Surrogate-model predictions for real and hypothetical materials (not calculations)

When CsClO2 (space group Cmcm) is calculated with ML-r²SCAN, the electron effective mass mn* (density of states) is 1.8 mₑ.
We ran ML-r2SCAN+rVV10 on CaAg2(CS3)2 (space group P-3) and found that its electron effective mass mn* (density of states) is 3 mₑ.
When Hf3YTa2O9 (space group P63/mmc) is calculated with ML-r²SCAN, the electron effective mass mn* (density of states) is 4 mₑ.
When KLaCr2O8 (space group P21/c) is calculated with ML-r²SCAN, the electron effective mass mn* (density of states) is 10 mₑ.
When Cs2H6CrO6Cl2 (space group P21/c) is calculated with ML-r²SCAN, the electron effective mass mn* (density of states) is 18 mₑ.
When CH5TeSBr3 (space group P1) is calculated with ML-r2SCAN+rVV10, the electron effective mass mn* (density of states) is 1.8 mₑ.
When K2SrMg4Cd3Te9 (space group Immm) is calculated with ML-r2SCAN+rVV10, the electron effective mass mn* (density of states) is 0.3 mₑ.
We ran ML-r2SCAN+rVV10 on Ca2Se2BrClO5 (space group P1) and found that its electron effective mass mn* (density of states) is 2.6 mₑ.